A fitted model's guesses for real and hypothetical materials.

At the ML-DFT-HSE06 level, CoBe16Sn7Si8Sb32 (P-4) shows a predicted E_gap of 0.20 eV.